| Formula | Space group | Case | Method | Remark | Result |
|---|---|---|---|---|---|
| YCoTiPd | F-43m | - | ML-HSE06 | - | estimated band-gap energy 0.00 eV |
| U₃Mn₄Se₉S₂ | Cmcm | diffusion of interstitial U, ion charge: 3, path: the easiest | ML-HSE06 on a learned potential's paths | - | diffusion barrier 1.44 eV |
| K₅SiO₄(OH) | C2/m | - | ML-r²SCAN | without LO-TO splitting | highest optical phonon frequency at Γ 3056 cm⁻¹ |
| TiTaMn2Ir2Al2 | P-4m2 | (102) surface | ML-RPBE | - | ΔE_ads(CH₃) at the RPBE level 0.19 eV |